Surrogate-model predictions

P63/mmc AuSn(10-10) on P63/mmc Lu(10-10) by ML-predicted r2SCAN+rVV10 -> interface separation energy 2.94 J m-2
IrGe(001)/YMg(110) by ML-predicted r2SCAN+rVV10 -> interface separation energy 3.31 J m-2
praseodymium dihydride (110)/lanthanum dihydride (110) by ML-predicted r2SCAN+rVV10 -> interface separation energy 1.81 J m-2
Ni3Ge(100)/indium bismuthide (001) by ML-predicted r2SCAN+rVV10 -> interface separation energy 1.89 J m-2
zirconium carbide (100)/tin diselenide (0001) by ML-predicted r2SCAN+rVV10 (remark: this method failed a lab check: work of separation) -> interface separation energy 1.18 J m-2
dimolybdenum nitride (001)/FeAl6(100) by ML-predicted r2SCAN+rVV10 -> interface separation energy 3.13 J m-2
titanium nickel tin (110)/sodium pentasulfide (110) by ML-predicted r2SCAN+rVV10 -> interface separation energy 2.21 J m-2
neodymium hexaboride (111)/ThRh3(111) by ML-predicted r2SCAN+rVV10 -> interface separation energy 3.82 J m-2
I4/mmm Ba2ZrS4(001) on Fm-3m LiBr(100) by ML-predicted r2SCAN+rVV10 -> interface separation energy 0.34 J m-2
cadmium tin arsenide (100)/zinc gallate (100) by ML-predicted r2SCAN+rVV10 -> interface separation energy 1.38 J m-2
palladium(100)/titanium monoselenide (10-10) by ML-predicted r2SCAN+rVV10 -> interface separation energy 2.67 J m-2
C2/m CuAl(11-2) on Fm-3m Mg2Si(110) by ML-predicted r2SCAN+rVV10 (remark: this method failed a lab check: work of separation) -> interface separation energy 2.03 J m-2
copper(111)/CoPt(001) by ML-predicted r2SCAN+rVV10 -> interface separation energy 3.71 J m-2
potassium(110)/yttrium dodecaboride (110) by ML-predicted r2SCAN+rVV10 -> interface separation energy 1.4 J m-2
manganese arsenide (10-10)/pentatitanium trisilicide (10-11) by ML-predicted r2SCAN+rVV10 -> interface separation energy 2.66 J m-2
copper(001)–tungsten monoboride (110) (α-MoB type) interface by ML-predicted r2SCAN+rVV10 (remark: this method has passed no lab check, and failed one on pairs that react) -> work of interfacial separation per unit area 3.21 J m-2
Pmmn RuB2(001) on I4/mcm Pt3Ge(101) by ML-predicted r2SCAN+rVV10 -> interface separation energy 4.15 J m-2
rhombohedral lanthanum aluminate (0001)/SrMg2As2(10-11) by ML-predicted r2SCAN+rVV10 -> interface separation energy 0.73 J m-2
SrPd5(10-10)/molybdenum disilicide (001) by ML-predicted r2SCAN+rVV10 -> interface separation energy 4.12 J m-2
F-43m GaP(110) on F-43m ZnTe(110) by ML-predicted r2SCAN+rVV10 -> interface separation energy 0.22 J m-2
titanium trialuminide (001)/SmSF(001) by ML-predicted r2SCAN+rVV10 (remark: this method failed a lab check: work of separation) -> interface separation energy 2.05 J m-2
potassium tetrachloropalladate(II) (111)/aluminum nitride (10-10) by ML-predicted r2SCAN+rVV10 -> interface separation energy 0.57 J m-2
BaAg5(10-10)/cadmium oxide (100) by ML-predicted r2SCAN+rVV10 (remark: this method failed a lab check: work of separation) -> interface separation energy 1.26 J m-2
indium(110)/rubidium selenide (110) by ML-predicted r2SCAN+rVV10 (remark: this method failed a lab check: work of separation) -> interface separation energy 0.56 J m-2